Ruddlesden–Popper NaNdO4Ti in P4/nmm by ML-r2SCAN => static dielectric constant 25